Surrogate-model predictions

{"formula": "monoclinic HfO₂", "case": "complex of interstitial Mn and N substituting for O", "xc": "ML-HSE06", "remark": "shallow levels aren't counted", "transition level ε(-1/-2) measured down from the CBM [eV]": 0.99}